Q: What does ML-r2SCAN give for Pt2Si3 (space group P-3m1)?
A: The zero point energy is 40.6 meV/atom.

Task: estimate the ML-r2SCAN+U result for PbCdO2 (space group P63/mmc).
Answer: zero point energy 40.4 meV/atom

Q: What does ML-r2SCAN give for Ag2SrRuO6 (space group I4/m)?
A: The zero point energy is 55.6 meV/atom.

Task: estimate the ML-r2SCAN result for Zr4Ga2Bi3TeIrRh4 (space group P-1).
Answer: zero point energy 26.9 meV/atom

Task: estimate the ML-r2SCAN result for Sr3AmRu2O9 (space group P63/m).
Answer: zero point energy 54.9 meV/atom

Q: What does ML-r2SCAN give for TaVWO7 (space group C2)?
A: The zero point energy is 71.5 meV/atom.

Task: estimate the ML-r2SCAN result for NiTeO3 (space group P2_1).
Answer: zero point energy 62.2 meV/atom

Task: estimate the ML-r2SCAN result for ZnNaF6 (space group R-3).
Answer: zero point energy 45.2 meV/atom

Q: What does ML-r2SCAN+U give for Ag2Ni2Mo3O12 (space group P212121)?
A: The zero point energy is 65.1 meV/atom.

Q: What does ML-r2SCAN give for Ba2YTaSb4O14 (space group R-3)?
A: The zero point energy is 59.7 meV/atom.

Task: estimate the ML-r2SCAN result for La3Zn2Co4As3O3 (space group P3m1).
Answer: zero point energy 36.6 meV/atom

Q: What does ML-r2SCAN give for LaAuC (space group P6_3mc)?
A: The zero point energy is 41.7 meV/atom.